Learned estimates of DFT results for possibly hypothetical materials (not first-principles results)

ML-r2SCAN+rVV10 with HSE06 band edges predicts that Rh (001) on top of MgO (001) (rock salt structure) has a φBn of 3.75 eV.
ML-r2SCAN+rVV10 with HSE06 band edges predicts that Al3Sc (111) on top of BeAl2O4 (101) (olivine structure) has a φBn of 3.92 eV.
ML-r2SCAN+rVV10 with HSE06 band edges predicts that Ru(0001) on Zr-ended CaZrO3(010) (orthorhombic perovskite structure) has a φBn of 2.37 eV.
ML-r2SCAN+rVV10 with HSE06 band edges predicts that Pt3Sn (111) on top of BaSO4 (100) (baryte structure) has a φBn of 3.90 eV.
ML-r2SCAN+rVV10 with HSE06 band edges gives Cd (0001) on top of SrF2 (110) (fluorite structure) a φBn of 3.66 eV.
ML-r2SCAN+rVV10 with HSE06 band edges predicts that In (101) on top of SrMoO4 (001) (scheelite structure) has a φBn of 0.75 eV.
ML-r2SCAN+rVV10 with HSE06 band edges gives Ni (001) on top of LiCl (110) (rock salt structure) a φBn of 3.52 eV.
ML-r2SCAN+rVV10 with HSE06 band edges predicts that Re (0001) on top of TiO2-ended SrTiO3 (001) (cubic perovskite structure) has a φBn of 0.29 eV.
ML-r2SCAN+rVV10 with HSE06 band edges gives AgMg(110) on ZrO2(100) (polar orthorhombic hafnia structure) a φBn of 1.00 eV.
ML-r2SCAN+rVV10 with HSE06 band edges predicts that Tl (0001) on top of HfO2 (001) (baddeleyite structure) has a φBn of 1.36 eV.
ML-r2SCAN+rVV10 with HSE06 band edges predicts that CoAl (110) on top of La2O3 (0001) (A-type sesquioxide structure) has a φBn of 2.11 eV.
ML-r2SCAN+rVV10 with HSE06 band edges predicts that Ta(110) on Na2O(111) (antifluorite structure) has a φBn of 2.33 eV.
ML-r2SCAN+rVV10 with HSE06 band edges predicts that Pb (111) on top of YF3 (001) (β-YF3 structure) has a φBn of 4.16 eV.
ML-r2SCAN+rVV10 with HSE06 band edges gives RuAl (110) on top of Si3N4 (0001) (α-silicon nitride structure) a φBn of 3.99 eV.
ML-r2SCAN+rVV10 with HSE06 band edges gives K (110) on top of CaO (001) (rock salt structure) a φBn of 1.96 eV.
ML-r2SCAN+rVV10 with HSE06 band edges predicts that Ag (001) on top of SrF2 (110) (fluorite structure) has a φBn of 4.03 eV.